crystal & space group & case & theory & electron effective mass [m₀] \\
\hline
rubidium lithium titanium fluoride (RbLiTiF₆) & P2₁/c & - & ML-r²SCAN & 48 \\
TaNb3F10 & P42/nmc & - & ML-r²SCAN & 10.6 \\
Y2Mn2Al3InO16 & Pbam & - & ML-r²SCAN & 4.1 \\
Cu2 H3 K1 O10 Se2 & C2/m & - & ML-r²SCAN & 17.0 \\
H11 O6 P1 Sb2 Sn4 & P2₁ & - & ML-r2SCAN+rVV10 & 0.83 \\
cesium lutetium manganese oxide (CsLuMnO₃) & Cmcm & - & ML-r²SCAN & 0.52 \\
rubidium magnesium chloride (Rb₂MgCl₄) & I4/mmm & - & ML-r2SCAN+rVV10 & 0.43 \\
K5Sc3BiO10 & Cm & - & ML-r²SCAN & 8.2 \\
yttrium cadmium telluride (Y₂CdTe₄) & P6₃mc & - & ML-r2SCAN+rVV10 & 0.39 \\
yttrium magnesium iron oxide (Y₄MgFe₃O₁₂) & P1̄ & - & ML-r2SCAN+U & 2.53 \\
O11 S2 Sb2 & R32 & - & ML-r2SCAN+rVV10 & 0.59 \\
As1 Hf1 O5 Tl1 & Pna2₁ & - & ML-r²SCAN & 1.08 \\
As2 S1 Sr4 & I4̄2d & carriers: electrons & ML-HSE06 with spin-orbit coupling where it matters, over all directions & 0.43 \\
rubidium barium nickel fluoride (RbBaNiF₆) & Imma & - & ML-r²SCAN & 6.7 \\
MnP3O9 & P-6c2 & - & ML-r²SCAN & 7.5 \\
Rb₂VFe₂O₈·2H₂O & P1̄ & - & ML-r²SCAN & 11.9 \\